A fitted model's guesses for possibly hypothetical materials.

triclinic Ag2PbSi3O9 [P-1, no. 2] was studied in ML-r²SCAN+rVV10, where its bulk modulus B0 equals 76 GPa.

triclinic TlHIF7 [P-1, no. 2] was studied in ML-DFT-r2SCAN, where its bulk modulus B0 equals 16.6 GPa.

Within ML-DFT-r2SCAN, trigonal Mg8CuAs6 [P31m, no. 157] is found to have a bulk modulus B0 of 57 GPa.

monoclinic FeTe(SbO4)2 [P21/m, no. 11] was studied in ML-r²SCAN+U, where its bulk modulus B0 equals 90 GPa.